Estimated by a model fitted to DFT

4H-SiC [P63mc], Si on C's site next to interstitial Ni by ML-HSE06 -> binding energy (positive if they attract) (Si_C(0) + Ni_i(-1) → Si_C–Ni_i(-1)) 0.48 eV
cubic Y2O3 [Ia-3], O_i defect directly beside substitutional Mg on the Y site by surrogate HSE06 -> binding energy when E_F lies at mid-gap -0.43 eV
ferroelectric orthorhombic HfO2, Fe on Hf's site next to W on Hf's site by ML-estimated HSE06 -> reaction energy gain for Fe_Hf(-1) + W_Hf(+1) → Fe_Hf–W_Hf(0) 0.5 eV
quartz-type GeO2, In-on-Ge substitution in the first coordination shell of the V_Ge defect by estimated HSE06 -> binding energy with the Fermi level at mid-gap 1.28 eV